Formula & Symmetry & Case & Theory & Energy to exchange two nearby atoms [eV] \\
\hline
CuPo$_{2}$Se$_{4}$ & P1 & one copper and one polonium atom with their lattice sites swapped, charge: 0 & ML-DFT (r2SCAN) & 0.66 \\
AlHfTaO$_{6}$ & P2$_{1}$/c & one aluminum and one hafnium atom with their lattice sites swapped, charge: 0 & ML-r2SCAN+U & 1.70 \\
Ta$_{3}$Mn$_{3}$B & Fd$\bar{3}$m & one manganese and one tantalum atom with their lattice sites swapped, charge: 0 & ML-DFT (r2SCAN) & 1.16 \\
trigonal zirconium molybdate & P$\bar{3}$1c & one zirconium and one molybdenum atom with their lattice sites swapped, charge: 0 & ML-r2SCAN+rVV10 & 3.13 \\
MgZnSi2As4 & I-4 & Mg and Zn on each other's sites, charge: 0 & ML-DFT (r2SCAN) & -0.02 \\
Mn$_{3}$S$_{4}$ & R$\bar{3}$m & one manganese and one sulfur atom with their lattice sites swapped, charge: 0 & ML-r2SCAN+rVV10 & 4.12 \\
WTa & Fd-3m & Ta and W on each other's sites, charge: 0 & ML-DFT (r2SCAN) & -0.03 \\
Lu3BO3 & C2/m & B and Lu on each other's sites, charge: 0 & ML-DFT (r2SCAN) & 8.13 \\